Estimated by a model fitted to DFT

With ML-predicted HSE06, we obtain for the Be_i defect and the C_N substitutional defect side by side in wurtzite AlN (space group P63mc) a binding energy in the neutral charge state of 2.88 eV. Calculations on the Mo_In-Si_In complex in CuAu-I ordered InGaAs2 (space group P-4m2) (an ordered alloy) with estimated HSE06 yield a binding energy (Fermi level at the conduction band's bottom) of -0.04 eV.